Machine-learning estimates for known or invented materials (not simulated directly).

Task: estimate the ML-r2SCAN, quasi-harmonic to first order result for Os2As3P [Pm].
Answer: mean linear thermal expansion at 300 K by r2SCAN 5.7 10⁻⁶/K